crystal & space group & system & functional & remark & transition level above valence band (+1/0) [eV] \\
\hline
arsenic(III) sulfide & P-1 & F$_{S}$ center & ML-DD-RSH-CAM & further charges may be stable & 1.28 \\
MgHg$_{3}$Te$_{4}$ & P-43m & La$_{Hg}$ center & ML-DD-RSH-CAM & further charges may be stable & 0.98 \\
HgZn2S3 & Fdd2 & Al on Zn's site & ML-DD-RSH-CAM & further charges may be stable & 2.64 \\
SrP$_{2}$TeO$_{8}$ & P2$_{1}$/c & S$_{P}$ center & ML-HSE06 & further charges may be stable & 3.44 \\
TeO3 & R-3c & Br on O's site & ML-r²SCAN with HSE06 band edges & further charges may be stable & 2.91 \\
Ti$_{3}$Be$_{6}$SiGe$_{2}$P$_{12}$ & P-1 & V$_{Ti}$ center & ML-HSE06 & further charges may be stable & 0.44 \\
K$_{3}$Pa$_{2}$UN$_{6}$ & C2/m & V$_{N}$ center & ML-DD-RSH-CAM & further charges may be stable & 2.36 \\
silicon diselenide & P2$_{1}$/c & V$_{Si}$ center & ML-r²SCAN+rVV10 with HSE06 band edges & further charges may be stable & 0.59 \\